# A fitted model's guesses for known or invented materials (not calculations)

Compound & Symmetry & System & Theory & Energy of formation [eV] \\
\hline
Cu2GaSe2O & Cc & neutral Cu vacancy, Cu-rich & ML-DFT (r2SCAN) & 0.73 \\
CoRh2Ir & Cm & neutral Rh vacancy, Rh-rich & ML-DFT (r2SCAN) & 1.90 \\
Sc2GeSe & R-3m & neutral Se vacancy, Se-rich & ML-DFT (r2SCAN) & 4.69 \\
monoclinic niobium selenide (NbSe$_{3}$) & P2$_{1}$/m & neutral vacancy on the Se sublattice, Se-rich regime & ML-r2SCAN+rVV10 & 1.09 \\
LaCoSn2Bi & P4/mmm & neutral Co vacancy, Co-rich & ML-r2SCAN+rVV10 & 0.36 \\
rhombohedral thallium bismuth sulfide (Tl$_{3}$BiS$_{3}$) & R3m & neutral vacancy on the S sublattice, S-rich regime & ML-DFT (r2SCAN) & 1.87 \\
Sc9In3N2 & P-4m2 & neutral N vacancy, N-rich & ML-DFT (r2SCAN) & 4.60 \\
SmGe5SbMo2RuO21 & P-1 & neutral missing O atom, O-rich & ML-DFT (r2SCAN) & 3.38 \\
hexagonal intermetallic Cu$_{2}$HfAl & P6$_{3}$/mmc & neutral vacancy on the Al sublattice, Al-rich regime & ML-r2SCAN+rVV10 & 3.12 \\
tetragonal intermetallic Sr$_{3}$CoIrRh$_{3}$ & I$\bar{4}$m2 & neutral vacancy on the Ir sublattice, Ir-rich regime & ML-DFT (r2SCAN) & 1.61 \\
rhombohedral nickel cobalt iridium oxide (NiCoIr$_{2}$O$_{6}$) & R3 & neutral vacancy on the Ni sublattice, Ni-rich regime & ML-r2SCAN+U & 2.03 \\
orthorhombic intermetallic Ru$_{2}$Pd$_{7}$ & Fmmm & neutral vacancy on the Ru sublattice, Ru-rich regime & ML-DFT (r2SCAN) & 0.96 \\
triclinic C$_{6}$H$_{4}$O$_{2}$NBr & P$\bar{1}$ & neutral vacancy on the O sublattice, O-rich regime & ML-hybrid DFT (HSE06) & 1.63 \\
hexagonal lutetium niobium nitride (LuNbN$_{2}$) & P6$_{3}$/mmc & neutral vacancy on the N sublattice, N-rich regime & ML-DFT (r2SCAN) & 4.45 \\
tetragonal cadmium barium selenide (CdBa$_{2}$Se$_{4}$) & I$\bar{4}$2m & neutral vacancy on the Se sublattice, Se-rich regime & ML-r2SCAN+rVV10 & 0.54 \\
monoclinic palladium iridium sulfide (Pd$_{2}$Ir$_{2}$S$_{5}$) & Pc & neutral vacancy on the Ir sublattice, Ir-rich regime & ML-DFT (r2SCAN) & 1.89 \\
monoclinic francium gadolinium molybdenum oxide (FrGdMo$_{2}$O$_{8}$) & P2/c & neutral vacancy on the Fr sublattice, Fr-rich regime & ML-DFT (r2SCAN) & 6.00 \\
monoclinic strontium lanthanum scandium oxide (Sr$_{2}$LaScO$_{5}$) & P2$_{1}$/c & neutral vacancy on the Sr sublattice, Sr-rich regime & ML-DFT (r2SCAN) & 8.15 \\
C15H15NO & P21 & neutral O vacancy, O-rich & ML-r2SCAN+rVV10 & 3.29 \\
rhombohedral K$_{3}$SbIr$_{6}$O$_{19}$ & R3 & neutral vacancy on the O sublattice, O-rich regime & ML-DFT (r2SCAN) & 0.83 \\
monoclinic strontium scandium antimonide (SrSc$_{3}$Sb$_{2}$) & C2/m & neutral vacancy on the Sr sublattice, Sr-rich regime & ML-DFT (r2SCAN) & 2.01 \\
monoclinic silver gold iodide (AgAuI$_{4}$) & C2/c & neutral vacancy on the I sublattice, I-rich regime & ML-r2SCAN+rVV10 & 1.13 \\
orthorhombic copper manganese sulfide (Cu$_{3}$MnS$_{3}$) & Pnma & neutral vacancy on the Mn sublattice, Mn-rich regime & ML-DFT (r2SCAN) & 2.24 \\
Li4Cr2Si3O10 & C2/c & neutral O vacancy, O-rich & ML-r2SCAN+U & 5.70 \\
orthorhombic niobium cobalt phosphide (NbCoP) & Pnma & neutral vacancy on the Co sublattice, Co-rich regime & ML-DFT (r2SCAN) & 0.79 \\
tetragonal palladium zinc selenide (Pd$_{5}$ZnSe) & P4/mmm & neutral vacancy on the Se sublattice, Se-rich regime & ML-DFT (r2SCAN) & 2.54 \\
hexagonal intermetallic Li$_{4}$RhGa & P6/mmm & neutral vacancy on the Rh sublattice, Rh-rich regime & ML-DFT (r2SCAN) & 1.52 \\
trigonal rubidium platinum selenide (RbPt$_{2}$Se$_{3}$) & P$\bar{3}$m1 & neutral vacancy on the Se sublattice, Se-rich regime & ML-r2SCAN+rVV10 & 2.75 \\
monoclinic sodium lithium indium oxide (NaLi$_{2}$In$_{2}$O$_{4}$) & C2/m & neutral vacancy on the O sublattice, O-rich regime & ML-r2SCAN+U & 4.00 \\
triclinic ZrSi$_{2}$GeO$_{8}$ & P1 & neutral vacancy on the O sublattice, O-rich regime & ML-DFT (r2SCAN) & 4.20 \\
rhombohedral As$_{6}$Fe$_{7}$ & R$\bar{3}$m & neutral vacancy on the Fe sublattice, Fe-rich regime & ML-DFT (r2SCAN) & 0.61 \\
monoclinic potassium thallium hafnium telluride (KTlHfTe$_{3}$) & P2$_{1}$/m & neutral vacancy on the Te sublattice, Te-rich regime & ML-r2SCAN+rVV10 & 2.71 \\